Estimated by a model fitted to DFT

Calculations on I4/mcm Co2B(110) on I4/mmm Li2CN2(101) with surrogate r²SCAN+rVV10 (remark: this method failed a lab check: work of separation) yield a work of separation per unit area of 1.02 J m⁻².
With surrogate r²SCAN+rVV10, we obtain for P63/mmc Hf(10-10) on R-3m RbLuS2(10-11) (remark: this method failed a lab check: work of separation) a work of separation per unit area of 1.14 J m⁻².
With surrogate r²SCAN+rVV10, we obtain for Fd-3m MgCu2(100) on Pm-3m HfIr3(100) a work of separation per unit area of 3.84 J m⁻².
Calculations on an orthorhombic Ru5Si3 (110)/hexagonal PtSb (10-10) stack with surrogate r²SCAN+rVV10 yield a work of separation per unit area of 2.72 J m⁻².
Calculations on a hexagonal Hf2S (10-12)/cubic K2PtCl6 (100) stack with surrogate r²SCAN+rVV10 (remark: this method failed a lab check: work of separation) yield a work of separation per unit area of 1.81 J m⁻².
Calculations on a tetragonal FePd (101)/hexagonal Mg (0001) stack with surrogate r²SCAN+rVV10 yield a work of separation per unit area of 2.77 J m⁻².
With surrogate r²SCAN+rVV10, we obtain for a cubic ScPt3 (100)/cubic FeCo (110) stack a work of separation per unit area of 3.98 J m⁻².
Calculations on a hexagonal Hf (10-11)/cubic FeNi3 (111) stack with surrogate r²SCAN+rVV10 yield a work of separation per unit area of 4.45 J m⁻².
Calculations on an orthorhombic BaPd (111)/orthorhombic FeSe2 (001) stack with surrogate r²SCAN+rVV10 (remark: this method failed a lab check: work of separation) yield a work of separation per unit area of 1.4 J m⁻².
With surrogate r²SCAN+rVV10, we obtain for a cubic VIr3 (111)/trigonal PtTe2 (0001) stack a work of separation per unit area of 1.95 J m⁻².
Calculations on a cubic FeCo (110)/tetragonal BaTiO3 (210) stack with surrogate r²SCAN+rVV10 (remark: this method failed a lab check: work of separation) yield a work of separation per unit area of 1.77 J m⁻².
Calculations on P-3m1 MgAl2C2(0001) on P63/mmc YSF(0001) with surrogate r²SCAN+rVV10 yield a work of separation per unit area of 0.95 J m⁻².